Machine-learning estimates, not calculations

[ML-r2SCAN] GaP in F-43m, S migration by the interstitial mechanism, zinc-blende, charge -2: migration barrier = 1.15 eV
[ML-predicted HSE06] beta-Ga2O3 in C2/m, F on O's site next to interstitial Ga: binding energy (positive if they attract) (Fermi level at the host's own trapped hole's level) = -1.16 eV
[ML-estimated HSE06] 2H-MoS₂ in P6₃/mmc, Coᵢ–Cᵢ: binding energy (positive if they attract) (C_i(0) + Co_i(0) → C_i–Co_i(0)) = 1.11 eV
[ML-HSE06] anatase TiO2 in I41/amd, Si on Ti's site next to a vacancy of Ti: binding energy (positive if they attract) (between neutral defects) = 0.56 eV